amorphous SiO2/HfO2 with a mixed-oxide dipole layer (75% Eu, 25% C)
functional: ML-r²SCAN
remark: a learned potential made the glass; this method failed a lab check; the HfO2 is largely crystalline
gate threshold voltage shift: -0.43 V

amorphous SiO2/HfO2 with an oxide layer of 75% Ti and 25% In
functional: ML-r²SCAN
remark: a learned potential made the glass; this method failed a lab check; the HfO2 is largely crystalline
gate threshold voltage shift: -0.09 V

amorphous SiO2/HfO2 with a mixed-oxide dipole layer (75% Ca, 25% Tm)
functional: ML-r²SCAN
remark: a learned potential made the glass; this method failed a lab check; the HfO2 is largely crystalline
gate threshold voltage shift: -0.74 V

amorphous SiO2/HfO2 with a mixed-oxide dipole layer (75% Ag, 25% Mo)
functional: ML-r²SCAN
remark: a learned potential made the glass; this method failed a lab check; the HfO2 is largely crystalline
gate threshold voltage shift: -0.86 V

amorphous SiO2/HfO2 with a mixed-oxide dipole layer (75% La, 25% Be)
functional: ML-r²SCAN
remark: a learned potential made the glass; this method failed a lab check; the HfO2 is largely crystalline
gate threshold voltage shift: -0.51 V

amorphous SiO2/HfO2 with a mixed-oxide dipole layer (50% Nd, 50% Zr)
functional: ML-r²SCAN
remark: a learned potential made the glass; this method failed a lab check; the HfO2 is largely crystalline
gate threshold voltage shift: -0.35 V

amorphous SiO2/HfO2 with an oxide layer of 50% Ge and 50% Tl
functional: ML-r²SCAN
remark: a learned potential made the glass; this method failed a lab check; the HfO2 is largely crystalline
gate threshold voltage shift: -0.81 V

amorphous SiO2/HfO2 stack with a layer of germanium oxide at a cation areal density of 3.6×10¹⁴ cm⁻²
functional: ML-r²SCAN
remark: a learned potential made the glass; this method failed a lab check; the HfO2 is largely crystalline
gate threshold voltage shift: -0.06 V

amorphous SiO2/HfO2 with an oxide layer of 75% B and 25% Hg
functional: ML-r²SCAN
remark: a learned potential made the glass; this method failed a lab check; the HfO2 is largely crystalline
gate threshold voltage shift: -0.57 V

a-SiO2/a-HfO2 (oxide layer: 50% Dy + 50% Zr, 10.9×10¹⁴ cations/cm²)
functional: ML-r²SCAN
remark: a learned potential made the glass; this method failed a lab check; the HfO2 is largely crystalline
gate threshold voltage shift: -0.23 V

amorphous SiO2/HfO2 with a mixed-oxide dipole layer (75% Mo, 25% Ra)
functional: ML-r²SCAN
remark: a learned potential made the glass; this method failed a lab check; the HfO2 is largely crystalline
gate threshold voltage shift: -0.67 V

a-SiO2/a-HfO2 interface with KO_x interlayer
functional: ML-r²SCAN
remark: a learned potential made the glass; this method failed a lab check; the HfO2 is largely crystalline
gate threshold voltage shift: -2.10 V

amorphous SiO2/HfO2 with a mixed-oxide dipole layer (75% Ba, 25% Sm)
functional: ML-r²SCAN
remark: a learned potential made the glass; this method failed a lab check; the HfO2 is largely crystalline
gate threshold voltage shift: -1.19 V

amorphous SiO2/HfO2 with a mixed-oxide dipole layer (75% B, 25% Ca)
functional: ML-r²SCAN
remark: a learned potential made the glass; this method failed a lab check; the HfO2 is largely crystalline
gate threshold voltage shift: -0.46 V

amorphous SiO2/HfO2 with a mixed-oxide dipole layer (75% Be, 25% Ba)
functional: ML-r²SCAN
remark: a learned potential made the glass; this method failed a lab check; the HfO2 is largely crystalline
gate threshold voltage shift: -0.42 V

a-SiO2/a-HfO2 (oxide layer: 50% Al + 50% Mg, 10.9×10¹⁴ cations/cm²)
functional: ML-r²SCAN
remark: a learned potential made the glass; this method failed a lab check; the HfO2 is largely crystalline
gate threshold voltage shift: -0.13 V

amorphous SiO2/HfO2 with an oxide layer of 75% Dy and 25% Sr
functional: ML-r²SCAN
remark: a learned potential made the glass; this method failed a lab check; the HfO2 is largely crystalline
gate threshold voltage shift: -0.62 V

amorphous SiO2/HfO2 with an oxide layer of 75% La and 25% Ag
functional: ML-r²SCAN
remark: a learned potential made the glass; this method failed a lab check; the HfO2 is largely crystalline
gate threshold voltage shift: -0.82 V

amorphous SiO2/HfO2 with a mixed-oxide dipole layer (75% U, 25% Sc)
functional: ML-r²SCAN
remark: a learned potential made the glass; this method failed a lab check; the HfO2 is largely crystalline
gate threshold voltage shift: -0.18 V

amorphous SiO2/HfO2 with a mixed-oxide dipole layer (75% Sm, 25% Ti)
functional: ML-r²SCAN
remark: a learned potential made the glass; this method failed a lab check; the HfO2 is largely crystalline
gate threshold voltage shift: -0.36 V

amorphous SiO2/HfO2 with a mixed-oxide dipole layer (75% C, 25% Eu)
functional: ML-r²SCAN
remark: a learned potential made the glass; this method failed a lab check; the HfO2 is largely crystalline
gate threshold voltage shift: -0.54 V

amorphous SiO2/HfO2 stack with a layer of ruthenium oxide at a cation areal density of 3.6×10¹⁴ cm⁻²
functional: ML-r²SCAN
remark: a learned potential made the glass; this method failed a lab check; the HfO2 is largely crystalline
gate threshold voltage shift: -0.29 V

amorphous SiO2/HfO2 with an oxide layer of 50% Gd and 50% Zr
functional: ML-r²SCAN
remark: a learned potential made the glass; this method failed a lab check; the HfO2 is largely crystalline
gate threshold voltage shift: -0.26 V

amorphous SiO2/HfO2 with an oxide layer of 75% In and 25% Pr
functional: ML-r²SCAN
remark: a learned potential made the glass; this method failed a lab check; the HfO2 is largely crystalline
gate threshold voltage shift: -0.29 V

a-SiO2/a-HfO2 (oxide layer: 50% Pa + 50% Ta, 3.6×10¹⁴ cations/cm²)
functional: ML-r²SCAN
remark: a learned potential made the glass; this method failed a lab check; the HfO2 is largely crystalline
gate threshold voltage shift: -0.21 V

amorphous SiO2/HfO2 with a mixed-oxide dipole layer (50% P, 50% Sr)
functional: ML-r²SCAN
remark: a learned potential made the glass; this method failed a lab check; the HfO2 is largely crystalline
gate threshold voltage shift: -0.69 V

amorphous SiO2/HfO2 with an oxide layer of 75% Po and 25% Ca
functional: ML-r²SCAN
remark: a learned potential made the glass; this method failed a lab check; the HfO2 is largely crystalline
gate threshold voltage shift: -0.87 V

amorphous SiO2/HfO2 with a mixed-oxide dipole layer (50% Ge, 50% Sc)
functional: ML-r²SCAN
remark: a learned potential made the glass; this method failed a lab check; the HfO2 is largely crystalline
gate threshold voltage shift: -0.09 V

amorphous SiO2/HfO2 with a mixed-oxide dipole layer (75% Ba, 25% Ti)
functional: ML-r²SCAN
remark: a learned potential made the glass; this method failed a lab check; the HfO2 is largely crystalline
gate threshold voltage shift: -1.12 V

amorphous SiO2/HfO2 with an oxide layer of 50% Tl and 50% Ta
functional: ML-r²SCAN
remark: a learned potential made the glass; this method failed a lab check; the HfO2 is largely crystalline
gate threshold voltage shift: -0.67 V

amorphous SiO2/HfO2 with a mixed-oxide dipole layer (75% Dy, 25% Zr)
functional: ML-r²SCAN
remark: a learned potential made the glass; this method failed a lab check; the HfO2 is largely crystalline
gate threshold voltage shift: -0.31 V

amorphous SiO2/HfO2 with a mixed-oxide dipole layer (75% Dy, 25% In)
functional: ML-r²SCAN
remark: a learned potential made the glass; this method failed a lab check; the HfO2 is largely crystalline
gate threshold voltage shift: -0.32 V